crystal  symmetry  system  functional  remark  result
amorphous Se0.74S0.22P0.04  -  -  ML-r²SCAN  a learned potential made the glass  static relative permittivity εr 7.2
NbVCuPd  Pmmm  -  ML-r²SCAN  -  ħω_p 4.3 eV
Hf3O4  P-6m2  (0001) surface  ML-r²SCAN  -  electron work function 4.1 eV
SrCa2YFe  P4/mmm  -  ML-r²SCAN  -  estimated bandgap 0.0 eV
amorphous Fe64B18Co8Ni10  -  -  ML-r²SCAN  a learned potential made the glass  formation energy 0.0 eV atom⁻¹
Rb2Ra2O3  C2/m  N replacing O  ML-HSE  further charges may be stable  charge-state transition level (0/-1) referenced to the VBM 2.0 eV
SrMgMo4O14  P-1  -  ML-HSE  -  ε∞ 3.3
cubic CdS(100)/trigonal La2O3(0001)  -  -  ML-r²SCAN+rVV10 with HSE06 band edges  -  VBO (CdS relative to La2O3) 0.6 eV